## Hg0.125Cd0.875S/In0.25Al0.75P on GaAs(001)
ML-HSE06+SOC results
remark: this method failed a lab check
CBM of the second layer relative to the first layer: 0.79 eV

## film of Ca(001) on Y2SiO5(−111) (X2 oxyorthosilicate structure)
ML-r²SCAN+rVV10 results
remark: this method failed a lab check
reversible work per unit area to separate the interface into two free surfaces: 1.07 J m⁻²

## RuBi2O5 (C2/c, #15), substitutional Cl impurity at the O site (Cl_O)
ML-r²SCAN with HSE06 band edges results
remark: further charges may be stable
acceptor ionization energy (-1/0): 1.50 eV

## Co3H26C4S4N8O22 (C2/c, #15)
ML-HSE06 results
estimated energy band gap: 4.66 eV

## interface between PtGe and CdS(000-1)
ML-r2SCAN results
interface energy E_int: 0.91 J m⁻²

## PCl6I (P-421m, #113), substitutional S impurity at the Cl site (S_Cl)
ML-r²SCAN+rVV10 with HSE06 band edges results
remark: further charges may be stable
acceptor ionization energy (-1/0): 1.67 eV

## Nb2VO6 (P42/mnm)
ML-HSEsol results
estimated energy band gap: 0.97 eV

## InAs/InxAl1−xSb (x = 0.5) heterojunction, pseudomorphic on Zn0.0625Cd0.9375Te(110)
ML-HSE06+SOC results
remark: this method failed a lab check
VBM of the first layer relative to the second layer: -0.22 eV

## melt-quenched amorphous (La2O3)0.266(TiO2)0.443(ZrO2)0.291
ML-r²SCAN with HSE06's shift results
remark: a learned potential made the glass; this method failed a lab check
estimated Tauc gap: 4.59 eV

## GaTaO4 (Cmmm)
ML-r2SCAN results
electronic part of the relative permittivity (εel): 4.74

## In4Pd15Cr (P4/mmm, #123), (112) surface plane
ML-RPBE results
DFT-RPBE COOH adsorption energy: -0.61 eV

## Rh2MgO4 (Fd-3m, #227)
ML-r²SCAN+U results
remark: without LO-TO splitting
highest-frequency Γ mode without LO–TO splitting: 629 cm⁻¹

## Cu (Fm-3m), dilute Al solute
ML-r2SCAN results
solution energy E_sol (elemental solute reference): -0.76 eV

## single-layer BiOCl/CoSi2(111)
ML-r²SCAN+rVV10 with HSE06 band edges results
remark: this method failed a lab check
Schottky barrier to the conduction band: 0.24 eV

## Fe4InSi (Cmmm, #65)
ML-r2SCAN results
bulk elastic modulus: 142 GPa

## Ba3TiO6 (R3c, #161)
ML-HSE06 results
ε(0): 15.2

## manganese tetraphosphide (Cc, #9)
ML-HSE06 results
estimated energy band gap: 1.60 eV

## Sb2MgTe4 (R-3m, #166), (01-12) surface plane
ML-r²SCAN+rVV10 results
ionization energy: 4.89 eV

## In2Ti2O5(OH)4 homobilayer
ML-r²SCAN+rVV10 results
remark: this method failed a lab check
energy per unit area required to separate the layers: 0.631 J m⁻²

## Al3Ni8Zr5 (Pm-3m, #221)
ML-r2SCAN results
estimated energy band gap: 0.00 eV

## As7H8S3 (P212121, #19)
ML-r²SCAN+rVV10 results
average electron effective mass: 1.90 mₑ

## monolayer WSi2N4 on TaC(100)
ML-r²SCAN+rVV10 results
Wad (unrelaxed): 0.44 J m⁻²

## film of Bi(0001) on RuSi(110) (caesium chloride structure)
ML-r²SCAN+rVV10 results
remark: this method failed a lab check
reversible work per unit area to separate the interface into two free surfaces: 1.04 J m⁻²

## cubic PbTiO3(110) covered by trigonal CaO2H2(0001)
ML-r²SCAN+rVV10 with HSE06 band edges results
VBM of the film relative to the substrate: -1.27 eV